Compound; Space group; Theory; Estimated absorption edge offset above Eg [eV]
InCoO3; Pnma; ML-r²SCAN shifted to the HSE06 gap; 0.20
AlK3P2; C222, No. 21; ML-r²SCAN+rVV10 shifted to the HSE06 gap; 0.37
SrThP2O8; C2/c, No. 15; ML-r²SCAN shifted to the HSE06 gap; 0.09
CsPaOS2; P21/m; ML-r²SCAN+rVV10 shifted to the HSE06 gap; 0.13